Sr2Mn3O8 in #59 was studied in ML-r2SCAN+U and HSE06, where its static dielectric constant equals 13. RaCa5S6 in #12 was studied in ML-PBE0, where its static dielectric constant equals 13. Within ML-hybrid DFT (HSE06), Mg2ScTlO5 in #187 is found to have a static dielectric constant of 14. Within ML-hybrid DFT (HSE06), Li2MgGeO4 in #7 is found to have a static dielectric constant of 6.1. Within ML-r2SCAN+rVV10, Y2Ce2O7 in I41/amd is found to have a static dielectric constant of 27. KCdSbSe3 in #15 was studied in ML-DFT (r2SCAN), where its static dielectric constant equals 13. Na2As3S8 in #100 was studied in ML-r2SCAN, with HSE06's ε∞, where its static dielectric constant equals 7. Within ML-DFT (r2SCAN), CsGaUO2(VO4)2 in P-1 is found to have a static dielectric constant of 8. ZnIn3NSe4 in #160 was studied in ML-r2SCAN+rVV10, where its static dielectric constant equals 11. Within ML-DFT (r2SCAN), CaCd2Cu6O12 in #82 is found to have a static dielectric constant of 16. Ga2GeTe in #122 was studied in ML-r2SCAN and r2SCAN+rVV10, where its static dielectric constant equals 16. Within ML-r2SCANh, Mg2ZnSe2S in #9 is found to have a static dielectric constant of 7.